formula	symmetry	theory	cohesion energy [eV/atom]
Sr2Rh3P2	Cm, No. 8	ML-r²SCAN	4.7